Surrogate-model predictions for possibly hypothetical materials (not simulated directly):

When Ti5Sn3/AlGaSb2(110) is calculated with ML-r²SCAN with HSE06 band edges (remark: this method failed a lab check), the barrier height ΦBp is 0.44 eV.
We ran ML-r²SCAN with HSE06 band edges on FeGe on β-Ga2O3(100) (remark: this method failed a lab check) and found that its barrier height ΦBp is 3.68 eV.